# ML estimates for real and hypothetical materials (not simulated directly)

Q: What does ML-r2SCAN give for Ru3GaGeAs [No. 38]?
A: The plasma energy is 4.1 eV.

Task: estimate the ML-r2SCAN result for Pt2GeAg [No. 225].
Answer: plasma energy 6.8 eV